Approximate values from a learned model for materials that may not exist (not calculations):

Q: What does ML-r2SCAN with HSE06's shift give for amorphous 87ZrO2-13Nb2O5 (mol%) (remark: a learned potential made the glass; this method failed a lab check)?
A: The predicted Tauc gap is 4.43 eV.

Q: What does ML-RPBE give for the (001) surface plane of Mg18Ni8MnGaSb8Te12 (#6)?
A: The adsorption energy of CO by RPBE is -1.31 eV.

Q: What does ML-r2SCAN+U give for GeCrO3 (#185)?
A: The predicted band gap is 1.78 eV.

Task: estimate the ML-DFT (r2SCAN) result for a Mg/ZnTe (001) Schottky junction.
Answer: interface energy -0.42 J/m²

Q: What does an ML model of a learned potential give for a-As18Ge17Sb4Se61?
A: The density is 4.19 g/cm³.

Task: estimate the ML-r2SCAN+U+rVV10 result for Ge13O7 (#2).
Answer: bulk modulus 59 GPa

Q: What does ML-DFT (r2SCAN) give for LaYIn4B6O18 (P1)?
A: The mean electron effective mass is 0.56 m_e.

Task: estimate the ML-r2SCAN+rVV10 result for Ir(111) on YTaO4(010) (M′-fergusonite structure) (remark: this method failed a lab check).
Answer: work of separation 0.79 J/m²

Task: estimate the ML-r2SCAN+rVV10 result for a mullite-type Bi2Al4O9 (010)/rhombohedral CuRhO2 (01-12) stack (remark: this method failed a lab check).
Answer: work of separation 0.71 J/m²

Task: estimate the ML-DFT (r2SCAN) result for Au5Ge2As3 (#62).
Answer: plasma frequency 3.15 eV

Task: estimate the ML-r2SCAN+rVV10 result for the (112) surface plane of Al9As5S6 (#25).
Answer: ionization energy 6.02 eV

Q: What does ML-DFT (r2SCAN) give for Zr7Ga2Co12Rh7 (#12)?
A: The plasma frequency is 2.37 eV.

Q: What does ML-HSE06 with spin–orbit coupling give for the GaAs0.3125Sb0.6875/In0.75Ga0.25As0.3125P0.6875 interface on a (001) InP substrate (remark: this method failed a lab check)?
A: The hole barrier from the first layer into the second is 0.81 eV.

Task: estimate the ML-r2SCAN with HSE06 band edges result for Al on Zn's site in Zn2GaPN4 (I-4) (remark: further charges may be stable).
Answer: transition level above valence band (+1/0) 3.89 eV

Q: What does ML-DFT (r2SCAN) give for BaBi on amorphous HfO2 (remark: a learned potential made the glass; this method failed a lab check)?
A: The effective work function is 3.40 eV.

Task: estimate the ML-hybrid DFT (HSE06) result for KPr(TeO4)2 (#2).
Answer: electronic permittivity 3.14

Task: estimate the ML-hybrid DFT (HSE06) result for a Se(Ge) center in Ag2BeGeSe4 (#82) (remark: further charges may be stable).
Answer: transition level above valence band (0/-1) 1.36 eV

Task: estimate the ML-DFT (r2SCAN) result for amorphous SiO2/HfO2 with a dipole layer of Tl oxide (3.6×10¹⁴ cations/cm²) (remark: a learned potential made the glass; this method failed a lab check; the HfO2 is largely crystalline).
Answer: threshold shift -1.157 V

Q: What does ML-r2SCAN with HSE06 band edges give for an AuGa/Si (111) Schottky junction (remark: this method failed a lab check)?
A: The electron barrier is 0.74 eV.

Q: What does ML-hybrid DFT (HSE06) give for amorphous Al75Y13Si8Sc4 oxide (remark: a learned potential made the glass)?
A: The predicted gap with tail states is 5.36 eV.

Q: What does ML-r2SCAN+rVV10 with HSE06 band edges give for the tetragonal ZrO2 (001)/hexagonal WSe2 (0001) interface, lattice match 2?
A: The valence offset (film less substrate) is -3.68 eV.

Task: estimate the ML-hybrid DFT (HSE06) result for Zr2I3Te3 (#38).
Answer: predicted band gap 0.04 eV

Task: estimate the ML-r2SCAN+rVV10 with HSE06 band edges result for Au (001)/LiGaO2 (010).
Answer: electron barrier 2.20 eV

Task: estimate the ML-DFT (r2SCAN) result for BaGeUO6 (P-31c) (at 300 K).
Answer: isotopically pure lattice thermal conductivity 3.3 W/(m K)